Properties predicted by machine learning for real and hypothetical materials.

| Compound | Symmetry | Case | Functional | Result |
|---|---|---|---|---|
| Sr2Zn4MoWO12 | C2 | temperature: 300 | ML-DFT (r2SCAN) | mean lattice thermal conductivity with one isotope of each element at 300 K by the Boltzmann equation in r2SCAN 1.85 W/(m K) |
| TlCo2F5 (thallium cobalt fluoride) | I-4 | at 300 kelvin | ML-DFT (r2SCAN) | isotopically pure lattice thermal conductivity 0.90 W/(m K) |